Crystal & Theory & Remark & eWF [eV] \\
\hline
Mo3Ir on amorphous ZrO2 & ML-DFT-r2SCAN & a learned potential made the glass; this method failed a lab check & 4.13 \\
interface between Mg$_{3}$Pt and a-Al$_{2}$O$_{3}$ & ML-DFT-r2SCAN & a learned potential made the glass; this method failed a lab check & 3.40 \\
interface between CaLa and a-HfO$_{2}$ & ML-DFT-r2SCAN & a learned potential made the glass; this method failed a lab check & 3.24 \\
interface between largely disordered CuSr and a-Al$_{2}$O$_{3}$, with 2 interfacial O atoms per nm² & ML-DFT-r2SCAN & a learned potential made the glass; this method failed a lab check & 3.18 \\
interface between Ru$_{3}$Tc and a-HfO$_{2}$ & ML-DFT-r2SCAN & a learned potential made the glass; this method failed a lab check & 4.29 \\
interface between crystalline Ti$_{3}$PdN$_{4}$ and a-Al$_{2}$O$_{3}$, with 4.5 interfacial O atoms per nm² & ML-DFT-r2SCAN & a learned potential made the glass; this method failed a lab check & 5.45 \\
interface between crystalline Zr$_{3}$MoC$_{4}$ and a-HfSiO$_{4}$, with 4.5 interfacial O atoms per nm² & ML-DFT-r2SCAN & a learned potential made the glass; this method failed a lab check & 3.99 \\
interface between crystalline Mo$_{3}$CaC$_{4}$ and a-HfO$_{2}$ & ML-DFT-r2SCAN & a learned potential made the glass; this method failed a lab check & 3.66 \\
interface between TaZr and a-Al$_{2}$O$_{3}$, with 4.5 interfacial O atoms per nm² & ML-DFT-r2SCAN & a learned potential made the glass; this method failed a lab check & 3.71 \\
interface between crystalline Zr$_{3}$ScN$_{4}$ and a-ZrO$_{2}$ & ML-DFT-r2SCAN & a learned potential made the glass; this method failed a lab check & 3.44 \\
interface between largely disordered Y$_{3}$Tl and a-Al$_{2}$O$_{3}$ & ML-DFT-r2SCAN & a learned potential made the glass; this method failed a lab check & 3.30 \\
Cd3W on amorphous HfSiO4 & ML-DFT-r2SCAN & a learned potential made the glass; this method failed a lab check & 4.03 \\